Crystal & Space group & Theory & Largest magnetic moment from the spin density integrated over an atomic sphere [μB] \\
\hline
AlCo2LaO5 & Cc & ML-r²SCAN+U+rVV10 & 2.50 \\